| Crystal | Symmetry | Case | Functional | Remark | Formation energy (charge 0, Fermi level at VBM) [eV] |
|---|---|---|---|---|---|
| monoclinic SiO₂ | No. 15 | P_{Si}, under the most favorable growth conditions for the defect | ML-r2SCAN with HSE06 band edges | further charges may be stable | 2.53 |
| tetragonal GaInCu₂Te₄ | No. 82 | In_{Cu}, under the most favorable growth conditions for the defect | ML-r2SCAN with HSE06 band edges | further charges may be stable | 1.71 |
| tetragonal ZnSiAs₂ | No. 122 | As_{Zn}, under the most favorable growth conditions for the defect | ML-r2SCAN with HSE06 band edges | further charges may be stable | 2.27 |
| cubic ordered Cd₀.₇₅Mg₀.₂₅Te | No. 215 | vanadium dopant on a magnesium site, under the most favorable growth conditions for the defect | ML-r2SCAN+rVV10 with HSE06 band edges | further charges may be stable | 1.15 |
| Ga2TiO5 | Pnma | V on Ga's site, in the growth that favours it most | ML-r2SCAN with HSE06 band edges | further charges may be stable | 0.38 |
| rhombohedral UY₃Na₄S₈ | No. 166 | Y_{Na}, under the most favorable growth conditions for the defect | ML-r2SCAN with HSE06 band edges | further charges may be stable | 1.64 |
| orthorhombic SnSrO₃ | No. 62 | La_{Sr}, under the most favorable growth conditions for the defect | ML-r2SCAN with HSE06 band edges | further charges may be stable | 0.42 |
| AsMgPSi | I2₁2₁2₁ | samarium dopant on a magnesium site, growth conditions giving the lowest defect formation energy | ML-r2SCAN with HSE06 band edges | further charges may be stable | 2.58 |